1. Cu (001) on brookite-type TiO2 (110): ML-r²SCAN+rVV10 with HSE06 band edges electron injection barrier 0.4 eV
2. FeCu2Al3(010) surface (Cmmm, orthorhombic): ML-r²SCAN vacuum work function 4.7 eV
3. CdCu2Ge3TeS7 (P1, triclinic): ML-r²SCAN rigidity modulus 25 GPa
4. GeMo2N4(10-11) surface (P-62m, hexagonal): ML-r²SCAN surface energy 1.8 J/m^2
5. Ca2PdIn8 (P4/mmm): ML-r²SCAN rigidity modulus 26 GPa
6. tetragonal Ba2OTe (001)/hexagonal CdS (10-10): ML-r²SCAN+rVV10 (remark: this method failed a lab check) work of separation W_sep 0.5 J/m^2
7. glassy PAlOx (P:Al = 63:37): ML-r²SCAN (remark: a learned potential made the glass) static dielectric constant 4.6
8. Bi2Mg8Te5(0001) surface (P3m1, trigonal): ML-r²SCAN+rVV10 E_vac − E_VBM 4.6 eV
9. cubic BaSe (100) contacted by tetragonal W5Si3 (100): ML-r²SCAN+rVV10 with HSE06 band edges (remark: this method failed a lab check) electron injection barrier 0.6 eV
10. Y2CrC3 (P-3m1), (10-12) surface: ML-RPBE adsorption energy of atomic hydrogen at the GGA-RPBE level -0.9 eV
11. H3AsTe6 (R3m, rhombohedral): ML-r²SCAN optical permittivity ε_opt 17
12. Sr (111) on LaOBr (001): ML-r²SCAN+rVV10 (remark: this method failed a lab check) work of separation W_sep 0.3 J/m^2
13. Zr6Nb3V2N7 (R-3m), (10-14) surface: ML-r²SCAN surface energy 2.2 J/m^2
14. NiMn5S8 (F-43m, cubic), neutral Vac_Ni defect, Ni-rich conditions: ML-r²SCAN+rVV10 defect formation enthalpy ΔHf 1.2 eV
15. C3H9AlCl2OSi(001) surface (P2_1/c, monoclinic): ML-r²SCAN+rVV10 E_vac − E_VBM 6.9 eV
16. Fm-3m MgO(100) on C2/m Gd3BiO3(100): ML-r²SCAN+rVV10 (remark: this method failed a lab check) work of separation W_sep 0.7 J/m^2
17. glassy Y-Si-La-O-N (cation ratio Y:Si:La = 54:33:13, N/(N+O) = 0.08): ML-r²SCAN (remark: a learned potential made the glass) formation energy per atom (ΔEf) -3.4 eV per atom
18. Na5In2Rh3O10 (C2, monoclinic), Mg_Na defect: ML-r²SCAN with HSE06 band edges (remark: further charges may be stable) ε(+/0) − Ev 2.4 eV
19. AlGaSiO5(010) surface (Pnma, orthorhombic): ML-r²SCAN E_vac − E_VBM 8.3 eV
20. rhombohedral KSmS2 (10-14) contacted by orthorhombic YSi (010): ML-r²SCAN+rVV10 with HSE06 band edges (remark: this method failed a lab check; 4f levels left out) electron injection barrier 0.3 eV
21. Cs4SiTe4 (P2_12_12_1, orthorhombic): ML-r²SCAN+rVV10 estimated E_gap 2.0 eV
22. Zn3SeS2 (Cc), Cr on Zn's site: ML-r²SCAN with HSE06 band edges (remark: further charges may be stable) ε(+/0) − Ev 0.9 eV
23. glassy Ge–Te–Se (9 at.% Ge, 66 at.% Te and 25 at.% Se): ML-r²SCAN+D3 (remark: a learned potential made the glass) estimated band gap (tail states excluded) 1.0 eV
24. cubic NaBr (100)/tetragonal RbN3 (112) heterojunction, coincidence cell 3: ML-r²SCAN+rVV10 with HSE06 band edges VBO (film − the substrate) -0.5 eV